Machine-learning estimates, not calculations

1. GeO2, -3 state of Sb on Ge moving with a neighbouring V_Ge, rutile: surrogate HSE06 kinetic barrier to long-range diffusion 3.2 eV